Estimated by a model fitted to DFT

Crystal; Theory; Remark; Result
Ga-terminated 211 MAX-type Ti2GaC (0001) covered by CuZn (110); estimated r2SCAN+rVV10; this method has passed no lab check, and failed one on pairs that react; interface separation energy 2.62 J/m^2
YNi2 (111) with a Cu3Au (111) overlayer; estimated r2SCAN+rVV10; -; work of separation per unit area 3.63 J/m^2
Cmcm CaTi2O4(001) on P63/mmc Er(0001); estimated r2SCAN+rVV10; -; work of separation per unit area 2.54 J/m^2
MgMoN2 (0001) with a V2C (110) overlayer; estimated r2SCAN+rVV10; this method failed a lab check: work of separation; work of separation per unit area 2.54 J/m^2
YOF (01-12) with an YB2 (10-11) overlayer; estimated r2SCAN+rVV10; this method failed a lab check: work of separation; work of separation per unit area 1.17 J/m^2
Cu3Au(111) on WSi2(001) (molybdenum disilicide structure); estimated r2SCAN+rVV10; this method has passed no lab check, and failed one on pairs that react; interface separation energy 3.04 J/m^2
F-43m AlAs(110) on P43212 Cu2S(101); estimated r2SCAN+rVV10; -; work of separation per unit area 0.88 J/m^2
AgScSe2 (10-10) with a BaF2 (111) overlayer; estimated r2SCAN+rVV10; -; work of separation per unit area 0.89 J/m^2
monazite-type LaPO4 (010) covered by Ce (001); estimated r2SCAN+rVV10; this method failed a lab check: a work of adhesion's change between two substrates; interface separation energy 0.88 J/m^2
Fm-3m Na2O(111) on P3121 Te(10-10); estimated r2SCAN+rVV10; -; work of separation per unit area 0.29 J/m^2
I4/mmm Gd2BiO2(001) on Pnnm CrB4(101); estimated r2SCAN+rVV10; -; work of separation per unit area 2.84 J/m^2
CuSe2 (010) with a NiTe2 (0001) overlayer; estimated r2SCAN+rVV10; -; work of separation per unit area 0.38 J/m^2
Nb5Ge3 (110) with a V3Sn (100) overlayer; estimated r2SCAN+rVV10; -; work of separation per unit area 4.04 J/m^2
Mg3P2 (110) with a Ni3Se2 (01-12) overlayer; estimated r2SCAN+rVV10; this method failed a lab check: work of separation; work of separation per unit area 1.28 J/m^2
antifluorite-type Li2O (110) covered by CuAu (101); estimated r2SCAN+rVV10; this method failed a lab check: a work of adhesion's change between two substrates; interface separation energy 1.17 J/m^2
AuI (001) with a Pt (100) overlayer; estimated r2SCAN+rVV10; this method failed a lab check: work of separation; work of separation per unit area 0.89 J/m^2
ilmenite-type MgTiO3 (0001) covered by Rh (111); estimated r2SCAN+rVV10; this method failed a lab check: a work of adhesion's change between two substrates; interface separation energy 1.09 J/m^2
CdTe (110) with a Ni (110) overlayer; estimated r2SCAN+rVV10; this method failed a lab check: work of separation; work of separation per unit area 1.74 J/m^2
NbGa3 (101) with a Mo (110) overlayer; estimated r2SCAN+rVV10; -; work of separation per unit area 3.96 J/m^2
Pnma Pt3Ge2(100) on R3m KNO3(11-20); estimated r2SCAN+rVV10; this method failed a lab check: work of separation; work of separation per unit area 0.54 J/m^2
ferroelectric orthorhombic HfO2 (100) with a Ta2Se3 (10-1) overlayer; estimated r2SCAN+rVV10; this method failed a lab check: work of separation; work of separation per unit area 0.37 J/m^2
6H SiC (0001)B with a B6P (0001) overlayer; estimated r2SCAN+rVV10; -; work of separation per unit area 5.26 J/m^2
TiIr3 (100) with a MnAs (10-10) overlayer; estimated r2SCAN+rVV10; -; work of separation per unit area 3.37 J/m^2
BaSiO3 (001) with a BaPdS2 (010) overlayer; estimated r2SCAN+rVV10; -; work of separation per unit area 0.81 J/m^2